# Learned estimates of DFT results for known or invented materials

ML-r2SCAN+rVV10 gives bilayer VF4 (remark: this method failed a lab check) a work of separation W_sep of 0.268 J/m2.
ML-r2SCAN+rVV10 gives double-layer CoPtSe4 (remark: this method failed a lab check) a work of separation W_sep of 0.615 J/m2.
ML-r2SCAN+rVV10 predicts that double-layer MnGeTe3 (remark: this method failed a lab check) has a work of separation W_sep of 0.325 J/m2.
ML-r2SCAN+rVV10 gives double-layer IrNiTe4 (remark: this method failed a lab check) a work of separation W_sep of 0.747 J/m2.
ML-r2SCAN+rVV10 predicts that double-layer Sr3Cu2O4Br2 (remark: this method failed a lab check) has a work of separation W_sep of 0.317 J/m2.
ML-r2SCAN+rVV10 predicts that double-layer NbAlTe4 (remark: this method failed a lab check) has a work of separation W_sep of 0.314 J/m2.
ML-r2SCAN+rVV10 gives double-layer MnTiSe3 (remark: this method failed a lab check) a work of separation W_sep of 0.336 J/m2.
ML-r2SCAN+rVV10 gives double-layer AgYP2Se6 (remark: this method failed a lab check) a work of separation W_sep of 0.252 J/m2.
ML-r2SCAN+rVV10 gives bilayer SiAs2 (remark: this method failed a lab check) a work of separation W_sep of 0.291 J/m2.
ML-r2SCAN+rVV10 gives double-layer SnCu2Te4 (remark: this method failed a lab check) a work of separation W_sep of 0.392 J/m2.
ML-r2SCAN+rVV10 gives bilayer MnNb2F12 (remark: this method failed a lab check) a work of separation W_sep of 0.294 J/m2.
ML-r2SCAN+rVV10 predicts that double-layer LiSbO2 (remark: this method failed a lab check) has a work of separation W_sep of 0.275 J/m2.
ML-r2SCAN+rVV10 predicts that double-layer GaN2S2O6F6 (remark: this method failed a lab check) has a work of separation W_sep of 0.189 J/m2.
ML-r2SCAN+rVV10 gives double-layer FeCl2 (remark: this method failed a lab check) a work of separation W_sep of 0.207 J/m2.
ML-r2SCAN+rVV10 gives double-layer MnI2 (remark: this method failed a lab check) a work of separation W_sep of 0.198 J/m2.
ML-r2SCAN+rVV10 gives bilayer InI3 (remark: this method failed a lab check) a work of separation W_sep of 0.185 J/m2.